Surrogate-model predictions

| crystal | symmetry | case | theory | remark | result |
|---|---|---|---|---|---|
| monoclinic HfO2 | - | As on O's site next to interstitial F | ML-estimated HSE06 | shallow levels aren't counted | ε(+2/+1) above the valence band maximum 2.4 eV |
| wurtzite GaN | P63mc | Cr_i defect in the first coordination shell of one Mo atom in place of a host Ga atom | ML-HSE06 | - | binding energy (positive if they attract) (Mo_Ga(+1) + Cr_i(+1) → Mo_Ga–Cr_i(+2)) 0.27 eV |
| 4H-SiC | P63mc | Ca in place of one C atom paired with N on the C site | surrogate HSE06 | shallow levels aren't counted | thermodynamic charge transition level (+2/+1) from the valence band 0.63 eV |
| α-Al2O3 | - | Fe_Al-F_i complex | surrogate HSE06 | - | equilibrium binding energy at mid-gap 0.4 eV |
| BN | F-43m | Co_i, q = +1, zinc-blende | ML-estimated HSE06 | - | migration barrier 1.35 eV |
| diamond cubic Si | - | Co_i-Co_i complex | ML-predicted HSE06 | - | binding energy, neutral complex from neutral partners 0.52 eV |